| compound | symmetry | theory | elastic constant (C13) [GPa] |
|---|---|---|---|
| YFe2Au | Cmcm | ML-DFT-r2SCAN | 82 |
| Ba3NIr2Ge3 | Amm2 | ML-DFT-r2SCAN | 36 |
| tetragonal Cl7 Cs3 Sr2 | I4/mmm | ML-r²SCAN+rVV10 | 12 |
| Ba8Pd2O | C2/m | ML-r²SCAN+rVV10 | 6 |
| C2H5Li2NO6Te | Pna21 | ML-r²SCAN+rVV10 | 20 |
| HfMnO4 | I41md | ML-r²SCAN+U | 159 |
| Sr2MgSi2O7 | P-421m | ML-DFT-r2SCAN | 56 |
| trigonal Co3 Er1 Hg3 Pr3 Zn1 | P3m1 | ML-DFT-r2SCAN | 49 |
| orthorhombic Li1 O4 P1 Rb2 | Cmc2_1 | ML-DFT-r2SCAN | 26 |
| La2SrSb2 | P4/mbm | ML-r²SCAN+rVV10 | 31 |
| tetragonal Ce3 N7 Sc3 Zr1 | I4/mmm | ML-DFT-r2SCAN | 89 |
| triclinic Ag6 As7 Be1 Li1 Th3 | P-1 | ML-r²SCAN+rVV10 | 60 |
| SrRh2Cu4 | I4/mmm | ML-DFT-r2SCAN | 83 |
| tetragonal Al2 Co1 Ir2 Pd1 Rh2 | P-4m2 | ML-DFT-r2SCAN | 196 |
| tetragonal As7 Cu4 Sr3 Zr4 | I4mm | ML-DFT-r2SCAN | 47 |
| monoclinic mercury(II) orthoarsenate (Hg3(AsO4)2) | P2 | ML-DFT-r2SCAN | 47 |
| trigonal Al6 Cu2 Ir3 Nb4 Ni1 | P-3m1 | ML-DFT-r2SCAN | 121 |
| rhombohedral B2 Pd7 Sr3 | R-3m | ML-DFT-r2SCAN | 65 |
| monoclinic MnHPO3·H2O | Cc | ML-r²SCAN+U | 30 |
| orthorhombic Ba2 Sn1 Te5 Zn1 | Cmc2_1 | ML-r²SCAN+rVV10 | 24 |
| rhombohedral Au1 C1 Hf2 | R-3m | ML-DFT-r2SCAN | 107 |
| hexagonal Ge1 Pd2 Se1 | P-6m2 | ML-DFT-r2SCAN | 99 |
| orthorhombic Rh1 Si31 Y16 | Fmm2 | ML-DFT-r2SCAN | 55 |
| orthorhombic Ag1 B4 | Pnnm | ML-DFT-r2SCAN | 74 |
| La3N2Br3 | Cmcm | ML-r²SCAN+rVV10 | 25 |
| rhombohedral F2 La1 Ni9 | R-3m | ML-DFT-r2SCAN | 94 |
| hexagonal Ag5 O6 Te1 | P-6 | ML-DFT-r2SCAN | 82 |
| monoclinic Ca1 O3 Ta1 | C2/m | ML-DFT-r2SCAN | 116 |
| MnAu2Ga | P63/mmc | ML-DFT-r2SCAN | 88 |
| orthorhombic Au3 Cu4 Pd1 | Immm | ML-DFT-r2SCAN | 143 |
| tetragonal Ti5 W1 Zn2 | I4/mmm | ML-DFT-r2SCAN | 103 |
| monoclinic Al1 Mn3 Ni1 P3 Pt6 | C2/m | ML-DFT-r2SCAN | 129 |